Task: estimate the ML-r²SCAN result for MnSbPt2Rh4 (P-62m, hexagonal).
Answer: predicted VBM–CBM gap 0.0 eV

Q: What does ML-r²SCAN give for the (101) PtMg surface (P4/mmm, tetragonal)?
A: The electron work function is 4.5 eV.

Task: estimate the ML-r²SCAN+rVV10 result for RuSiO5 (P2_1, monoclinic).
Answer: bulk modulus 63 GPa

Task: estimate the ML-r²SCAN+rVV10 with HSE06 band edges result for a film of lead selenide (100) [Fm-3m] on thallium bromide (100) [Pm-3m].
Answer: valence band offset of PbSe with respect to TlBr 0.9 eV

Task: estimate the ML-r²SCAN+rVV10 result for magnesium iodide (0001) [P-3m1] deposited on Ag2BaGeS4(001) [I-42m] (remark: this method failed a lab check).
Answer: work of separation (WoS) 0.2 J/m2

Task: estimate the ML-r²SCAN result for a-HfO2 with a crystalline Mo3Cr overlayer (remark: a learned potential made the glass; this method failed a lab check).
Answer: WF_eff 3.9 eV

Task: estimate the ML-r²SCAN with HSE06 band edges result for a beryllium vacancy in Be3SeS2 (Immm, orthorhombic) (defect formation energy minimized over growth conditions) (remark: further charges may be stable).
Answer: E_form (EF at midgap) 0.4 eV

Task: estimate the ML-r²SCAN with HSE06 band edges result for C on Ga's site in Ga4GeO8 (C2/m) (remark: further charges may be stable).
Answer: donor level (0/1+) above Ev 4.0 eV

Q: What does ML-r²SCAN+rVV10 with HSE06 band edges give for a hydrogen interstitial in Sr2YGaTe5 (Cmc2_1, orthorhombic) (defect formation energy minimized over growth conditions) (remark: further charges may be stable)?
A: The E_form (EF at midgap) is 1.4 eV.

Q: What does ML-r²SCAN give for the (11-23) HgHfO3 surface (R-3c, rhombohedral)?
A: The E_surf is 1.2 J/m2.

Task: estimate the ML-r²SCAN result for the (100) Zr2PdSi2 surface (C2/m, monoclinic).
Answer: electron work function 3.6 eV

Q: What does ML-r²SCAN with HSE06's shift give for amorphous Co92Hf8 oxide (remark: a learned potential made the glass; this method failed a lab check)?
A: The predicted Tauc band gap is 3.7 eV.

Task: estimate the ML-RPBE result for the (100) PdGeAsTe surface (C2/m, monoclinic).
Answer: Ead of O using RPBE 1.2 eV

Task: estimate the ML-r²SCAN result for Sr3CaTi9Mn3P16 (P6_3/mmc, hexagonal).
Answer: modulus of rigidity 68 GPa

Task: estimate the ML-DD-RSH-CAM result for a hydrogen interstitial in AuAlTe2 (Ibam, orthorhombic) (remark: further charges may be stable).
Answer: acceptor level (1-/0) above Ev 1.3 eV

Task: estimate the ML-r²SCAN+rVV10 result for C34H22N2Se6 (P-1, triclinic).
Answer: electron effective mass m* 4 mₑ

Q: What does ML-r²SCAN+rVV10 give for the (112) Ba2Pd3AuSn4 surface (P-4m2, tetragonal)?
A: The E_surf is 0.9 J/m2.

Q: What does ML-r²SCAN+rVV10 give for Cd2SbAs2Cl (C2/c, monoclinic)?
A: The predicted VBM–CBM gap is 1.2 eV.

Task: estimate the ML-r²SCAN result for glassy Ti29Si11Se60 (remark: a learned potential made the glass).
Answer: static relative permittivity εr 15

Q: What does ML-HSE give for ZnBeS2 (P-42c, tetragonal)?
A: The predicted VBM–CBM gap is 4.1 eV.

Q: What does ML-HSE06 with spin–orbit coupling give for the junction between In0.875Al0.0625Ga0.0625P and gallium antimonide, coherently strained to (001)-oriented InP (remark: this method failed a lab check)?
A: The valence band offset of In0.875Al0.0625Ga0.0625P with respect to GaSb is -1.3 eV.

Task: estimate the ML-r²SCAN+rVV10 result for cobalt monosilicide (110) [P2_13] deposited on TiAlN2(001) [P4/mmm] [rock salt (100)] (remark: this method failed a lab check).
Answer: work of separation (WoS) 2.5 J/m2

Task: estimate the ML-r²SCAN result for Gd2MgSb4 (P-4m2, tetragonal).
Answer: E_form -0.9 eV/atom

Q: What does ML-r²SCAN give for the (100) AuCdIn surface (F-43m, cubic)?
A: The E_surf is 0.8 J/m2.

Task: estimate the ML-HSE result for the (20-1) surface of ZnTiO3 (C2/m) (from the bulk band edges).
Answer: valence band maximum below the vacuum level 7.9 eV

Task: estimate the ML-r²SCAN with HSE06's shift result for glassy Hf0.41Zr0.34Al0.25O1.685N0.127 (remark: a learned potential made the glass; this method failed a lab check).
Answer: predicted Tauc band gap 4.4 eV

Task: estimate the ML-r²SCAN result for Cs2GeTePb2 (Cm, monoclinic) (remark: without LO-TO splitting).
Answer: highest optical phonon frequency at Γ 192 cm⁻¹

Q: What does ML-r²SCAN give for Na5ErMo4O16 (I4_1/a, tetragonal) (calculated at 300 K)?
A: The lattice thermal conductivity without isotope scattering is 1.1 W/(m·K).

Task: estimate the ML-r²SCAN+rVV10 result for Tl2Cu2SnS4 (Fmm2, orthorhombic).
Answer: hole mass 1.0 mₑ

Q: What does ML-r²SCAN+rVV10 give for glassy Ge36As20Se44 (remark: a learned potential made the glass)?
A: The energy of formation ΔEf is -0.1 eV/atom.

Task: estimate the ML-r²SCAN result for LiCaFeN2 (P3m1, trigonal).
Answer: modulus of rigidity 78 GPa

Task: estimate the ML-HSE result for a nitrogen-on-tellurium substitution in GeTe (R3m, rhombohedral) (remark: further charges may be stable).
Answer: acceptor level (1-/0) above Ev 0.0 eV